Estimates, from a fitted model

# ML-estimated band gap [eV]; ML-estimated bulk modulus [GPa]; ML-estimated shear modulus [GPa]; ML-estimated thermal conductivity [W/(m K)]; ML-estimated ion-clamped dielectric constant
Br₄I₂K₄Pt = 1.90 14 6.6 0.461 3.17
CuGa0.12In0.88Te2 = 1.03 43 20.1 3.33 9.8
lithium europium barium hydride (LiEu₀.₂Ba₀.₈H₃) = 2.21 35 29.8 2.51 4.60
INdO₃Se = 3.69 47 20.4 1.51 3.98
In₂O₃SeTl₂ = 1.94 50 20.4 1.31 6.5
Na₄Ru₀.₀₃Mo₀.₉₇S₃O₁₄ = 2.99 32 17.9 1.90 2.53
SnSb1.4Bi0.6Te4 = 0.28 34 18.7 0.61 42.5
lutetium neodymium vanadium oxide (Lu₀.₈₈Nd₀.₁₂VO₄) (I4₁/amd) = 3.71 140 53 7.1 3.96
As10H22N17 = 4.42 19 12.6 4.35 3.24
YAgZrS₃.₂O₀.₈ = 2.14 76 29.4 1.23 6.6
Cu₂AsH₁₂C₃.₉Hf₀.₁Cl₅ = 3.16 11 5.6 1.28 2.93
Mn0.25Ni0.75O = 3.30 180 80 13.7 5.3
Ni₀.₀₁Co₀.₉₉Ta₂O₅.₈₅N₀.₁ = 3.09 210 87 3.20 5.00
Fe₄O₄S₄Ti = 0.74 80 38.2 3.12 8.0
KMgSbSe₃ = 1.74 22 12.6 0.80 5.9
strontium rubidium selenide (SrRb₂Se₂) = 3.24 22 10.2 1.50 3.57
Al6Se7 (P21/m) = 2.41 35 19.1 3.72 6.8
BaCaMo₂Nb₂O₁₃ = 3.03 78 40.7 1.68 4.45
cadmium cerium sulfide (CdCe₂S₄) = 2.22 68 25.7 1.59 5.7
Ba₂MnSe₂.₉B₀.₁ = 2.19 42 22.2 1.14 5.6
iridium titanium oxide (Ir₀.₄Ti₀.₆O₂) = 0.89 240 97 8.2 9.0
PbTe₀.₅₅Se₀.₃₅O₀.₀₀₅S₀.₀₉₅ = 0.32 45 24.2 0.98 24.9
PbTe₀.₅₅Se₀.₃₅S₀.₀₇O₀.₀₃ = 0.34 44 23.9 0.94 24.7
ZnSe₀.₉₄O₀.₀₆ = 2.46 67 28.8 6.0 6.0